Formula & Functional & Remark & Result \\
\hline
amorphous As89Ta11 oxide & ML-r²SCAN & a learned potential made the glass & estimated bandgap with tail states 3.28 eV \\
amorphous As90Sc10 oxide & ML-HSE & a learned potential made the glass & estimated bandgap with tail states 4.48 eV \\
a-Si12Te29Se59 & ML-r²SCAN+D3 & a learned potential made the glass & estimated electronic gap not counting tail states 1.33 eV \\
amorphous 77.6La2O3·9.3Al2O3·13.1SiO2 & ML-HSE & a learned potential made the glass & estimated bandgap with tail states 4.91 eV \\
a-Si0.57Y0.38Ti0.05O1.316N0.329 & ML-HSE & a learned potential made the glass & estimated bandgap with tail states 3.93 eV \\
a-Ta0.61Y0.39O1.837N0.182 & ML-HSE & a learned potential made the glass & estimated bandgap with tail states 4.21 eV \\
amorphous Ga13Te67S20 & ML-r²SCAN+D3 & a learned potential made the glass & estimated electronic gap not counting tail states 0.96 eV \\
amorphous Te41Ge9Se50 & ML-r²SCAN+D3 & a learned potential made the glass & estimated electronic gap not counting tail states 1.19 eV \\
amorphous Si76Ti24 oxide & ML-HSE & a learned potential made the glass & estimated bandgap with tail states 5.01 eV \\
amorphous 54.5Al2O3·27.3Ta2O5·18.2SiO2 & ML-HSE & a learned potential made the glass & estimated bandgap with tail states 5.01 eV \\
amorphous 25.8La2O3·25.8Sc2O3·36.4SiO2·12.1MgO & ML-HSE & a learned potential made the glass & estimated bandgap with tail states 5.40 eV \\
amorphous Sb12Si72Te16 & ML-HSE & a learned potential made the glass & estimated electronic gap not counting tail states 1.62 eV \\